Rough figures, taken from calculations and perturbed at random

Within approximate r²SCAN, migration of the H interstitial in θ-Al2O3 (C2/m, #12) (q=-1) is found to have a migration barrier (along [0 1 0]) of 1.39 eV.
Mn migration by the vacancy mechanism in Ni (Fm-3m) (fcc, on Ni's site, paired with a vacancy of Ni) was studied in approximate r²SCAN, where its migration barrier (in all three dimensions) equals 1.06 eV.
Within approximate r²SCAN, migration of the vanadium interstitial in rhombohedral LaAlO3 (R-3c, #167) (q=+2, unpaired electrons: 3) is found to have a migration barrier (along [1 2 -1]) of 0.79 eV.
Within approximate r²SCAN, migration of the Ge interstitial in fluorite-type CaF2 (Fm-3m, #225) (q=0) is found to have a migration barrier (in all three dimensions) of 0.75 eV.